ML-r²SCAN gives a CoSi/Ga<sub>2</sub>AsP(110) Schottky contact an interfacial energy per unit area (γ<sub>int</sub>) of 1.80 J/m².
ML-r²SCAN predicts that a TiIr<sub>3</sub>/GaAs(110) Schottky contact has an interfacial energy per unit area (γ<sub>int</sub>) of 0.84 J/m².